None of the values below was calculated or measured; each is a machine-learned estimate of what the named method would yield. Some random noise has been added.

Our surrogate r²SCAN estimate of the segregation energy (final minus initial energy as the dopant leaves the semiconductor interior for the best interface site) for substitutional bismuth on the Si site at the interface between PtIn2 and Si(111) (remark: an idealized interface) is -1.6 eV.
The surrogate r²SCAN data give the interface segregation energy for the NiGa/Ge(100) heterointerface hosting one tellurium atom in place of a host Ge atom (remark: an idealized interface) as about -2.5 eV.
Surrogate r²SCAN | silver at an interstitial site at the interface of Si(100) with an overlayer of LaGe (relaxed from COD 7222537) (remark: an idealized interface) | segregation energy per dopant atom | -1.97 eV
When the La/Si(111) heterointerface hosting zirconium at an interstitial site (remark: an idealized interface) is treated with surrogate r²SCAN, the segregation energy per atom (most stable interface position minus a position inside the semiconductor) is -2.4 eV.
Going by surrogate r²SCAN, the minimum segregation energy (interface minus semiconductor interior, at the most favourable site) for interstitial aluminum at the buried interface of a-Y2O3-covered Si(100) (remark: an idealized interface; a learned potential made the glass) should be -4.0 eV.
The surrogate r²SCAN segregation energy per atom (most stable interface position minus a position inside the semiconductor) for hydrogen at an interstitial site at the Y2Au/Si(110) interface (remark: an idealized interface) is -2.23 eV.
Property: interfacial segregation energy (energy at the preferred interface site, taking the semiconductor interior as zero); system: one beryllium atom in place of a host Si atom at the boundary between Si(110) and a film of Ga (α-gallium) (remark: an idealized interface); surrogate r²SCAN value: -0.7 eV.
Going by surrogate r²SCAN, the bulk-to-interface transfer energy (dopant energy at the best interface site minus that in the semiconductor) for vanadium at an interstitial site sitting between the PtAl2 film and the Si(110) surface (remark: an idealized interface) should be -2.5 eV.
The short answer is that the surrogate r²SCAN interfacial dopant segregation energy for vanadium at an interstitial site at the buried interface of a-La2O3-covered Si(100) (remark: an idealized interface; a learned potential made the glass) is 0.13 eV.
Our surrogate r²SCAN estimate of the interfacial dopant segregation energy for one palladium atom in an interstitial position at the interface of La (fcc) on Si(100) (remark: an idealized interface) is about -1.6 eV.
Surrogate r²SCAN puts the dopant segregation energy for one zirconium atom in an interstitial position at an interface site in the YB2/Si(111) stack (remark: an idealized interface) at about -1.13 eV.
For interstitial zinc at the interface between WB and Si(100) (remark: an idealized interface), the interfacial segregation energy (energy at the preferred interface site, taking the semiconductor interior as zero) at the surrogate r²SCAN level of theory is -2.1 eV.
Our surrogate r²SCAN estimate of the interface segregation energy (lowest-energy interface site minus semiconductor bulk site) for tin on the Si sublattice at the interface of SiGe(110) with an overlayer of LaGe (remark: an idealized interface) is -0.73 eV.
The surrogate r²SCAN result for the segregation energy per dopant atom of a single arsenic atom replacing Ge located at the Ge(110)/YSi boundary (remark: an idealized interface) is -1.2 eV.
We consider carbon on a host lattice site sitting between the Ni3Sn4 film and the Si(111) surface (remark: an idealized interface), for which the surrogate r²SCAN dopant segregation energy (best interface site relative to the semiconductor interior, negative if the interface is preferred) is -0.6 eV.
Property: segregation energy (minimum dopant energy over interface sites minus its energy within the semiconductor); system: substitutional indium at the boundary between Si(100) and a film of ScRh3 (remark: an idealized interface); surrogate r²SCAN value: -1.3 eV.
Going by surrogate r²SCAN, the best-site segregation energy (interface minus semiconductor interior) for a substitutional nitrogen atom at the interface that Si(100) forms with Zn (remark: an idealized interface) should be about -2.3 eV.
